Estimates, from a fitted model

# ML-estimated volume per atom [Å³/atom]; ML-estimated rigidity [gigapascals]; ML-estimated thermal conductivity [W/(cm K)]
Na2Hf3Cl8 23.8 16 0.0157
hexagonal CdAlLa₃S₇ (space group P6₃) 23.7 28 0.0092
hexagonal Mo₂Rb₃S₉ (space group P6₃/mmc) 27.8 8 0.0123
TiH₆Br₂O₁₀ 11.12 15 0.0119
Sm3V3O14 14.25 44 0.057
H₁₄W₃C₆N₂O₁₀ 10.14 11 0.0207
NiPSe 15.54 61 0.185
Sm21Mn8Ir7C12 19.07 47 0.0206
Ba₅Cl₃H₅Sn 25.0 18 0.0138
SrTb4Sb2O12 13.24 78 0.0172
Gd₂Se₆W 24.7 24 0.0157
MnGaAg₂ 16.30 28 0.373
GdCsTe₂ 39.6 16 0.0110
Mg₂AgLiSi₄O₁₀F₂ 11.61 49 0.0232
RhLuGd₄O₉ 13.32 71 0.0155
Au₂Dy₄SrBa₂O₁₂ 14.59 63 0.0163
Sr3NaRu2O9 13.03 45 0.0208
NiIr₄B₁₃ 8.77 120 0.175
VEu₇Sb₈O₄ 25.2 27 0.0123
CsNa₇Mn₂O₆ 15.86 22 0.0175
CaFeSn2 22.4 32 0.0423
RbScAs₁.₈P₀.₂O₇ 15.35 33 0.0214
Zn₇Sr₆F₂₆ 14.12 21 0.0201
CdPbPHO₅ 12.89 28 0.0137